Surrogate-model predictions

monoclinic HfO2 (P21/c), interstitial C next to interstitial F by ML-predicted HSE06 -> binding energy associated with C_i(-3) + F_i(-1) → C_i–F_i(-4) -0.18 eV
InGaZnO4 (P2/m), Sc_In-V_In complex, an ordered alloy by surrogate HSE06 -> binding energy (positive if they attract) (between neutral defects) 0.13 eV
zinc-blende SiGe (F-43m), B at a Si site next to a Li interstitial, an ordered alloy by ML-predicted HSE06 -> binding energy with pair and constituents neutral 1.46 eV
α-Al2O3, H interstitial in the first coordination shell of an interstitial Cr atom by surrogate HSE06 -> charge-conserving binding energy for Cr_i(0) + H_i(-1) → Cr_i–H_i(-1) 0.84 eV
α-GaN, Fe_Ga substitutional defect immediately neighbouring one Hf atom in place of a host Ga atom by ML-HSE06 -> binding energy at E_F = the valence band's top 0.09 eV
monoclinic ZrO2, Zr vacancy next to a vacancy on the Zr site by ML-HSE06 -> binding energy of the complex formed via v_Zr(-4) + v_Zr(0) → v_Zr–v_Zr(-4) 1.29 eV
HfZrO4 (Pc), beryllium replacing a zirconium atom next to substitutional calcium on the hafnium sublattice, an ordered alloy by estimated HSE06 -> binding energy for Be_Zr(0) + Ca_Hf(-2) → Be_Zr–Ca_Hf(-2) 1.21 eV
beta-Ga2O3 (C2/m), substitutional Li on the Ga site and the Ga monovacancy side by side by estimated HSE06 -> pair binding energy for a Fermi level at mid-gap -0.05 eV
2H-MoS2, complex of Ga occupying one S site and Cu at an interstitial site at nearest-neighbour separation by estimated HSE06 -> binding energy of the pair in charge state 0 0.79 eV
zinc-blende GaAs, Fe_Ga substitution paired with a H_i interstitial by surrogate HSE06 -> pair binding energy for a Fermi level at the valence band's top 0.45 eV
h-BN (P63/mmc), Ba_B-V_N complex by surrogate HSE06 -> binding energy with the Fermi level at mid-gap 5.34 eV
beta-Si3N4 (P63/m), O_i defect in the first coordination shell of the K interstitial by ML-estimated HSE06 -> binding energy (positive if they attract) (Fermi level at mid-gap) 2.04 eV
3C-SiC, S occupying one C site with In on the C sublattice as its nearest neighbour by ML-predicted HSE06 -> binding energy for In_C(0) + S_C(+2) → In_C–S_C(+2) 0.13 eV
bixbyite Sc2O3, P_Sc substitutional defect directly beside Ga at a site normally held by Sc by estimated HSE06 -> complex binding energy for total charge -2 0.44 eV
diamond cubic Si (Fd-3m), Cr interstitial directly beside Ti substituting for Si by ML-HSE06 -> binding energy (Fermi level at mid-gap) 0.34 eV
rutile SnO2 (P42/mnm), Ba substituting for Sn and the Ga_Sn substitutional defect on neighbouring sites by surrogate HSE06 -> binding energy (attraction positive) for Ba_Sn(-2) + Ga_Sn(-1) → Ba_Sn–Ga_Sn(-3) -0.45 eV